Rough figures, taken from calculations and perturbed at random.

Modelling the interface of Ge on Si0.25Ge0.75(001) (remark: the alloy is an ordered stand-in) with approximate r²SCAN, one finds that the valence band discontinuity ΔEv (positive if higher in Ge) is about 0.17 eV.
When the interface of Ge on Si0.25Ge0.75(001) (remark: the alloy is an ordered stand-in) is treated with approximate HSE, the valence band discontinuity ΔEv (positive if higher in Ge) is 0.29 eV.
The table lists the approximate HSE valence band discontinuity ΔEv (positive if higher in In₀.₅Al₀.₅As) for the In₀.₅Al₀.₅As-on-In₀.₅Ga₀.₅As(001) heterointerface as about -0.10 eV.
Going by approximate r²SCAN, the valence band discontinuity ΔEv (positive if higher in Si₀.₅Ge₀.₅) for the Si₀.₅Ge₀.₅/Si(110) heterointerface (remark: the alloy is an ordered stand-in) should be about 0.3 eV.
Using approximate r²SCAN, we find that the valence band discontinuity ΔEv (positive if higher in In₀.₅Al₀.₅P) for the In₀.₅Al₀.₅P-on-In₀.₅Ga₀.₅P(001) heterointerface is 0.0 eV.
In approximate r²SCAN, the valence band discontinuity ΔEv (positive if higher in Si) associated with the interface of Si on Si0.75Ge0.25(001) (remark: the alloy is an ordered stand-in) is about 0.3 eV.
Approximate HSE puts the valence band discontinuity ΔEv (positive if higher in Ge) for the interface of Ge on Si(110) at about 0.85 eV.
The valence band discontinuity ΔEv (positive if higher in Ge) for the interface between Ge and the Si(111) substrate, according to approximate HSE, is about 1.03 eV.
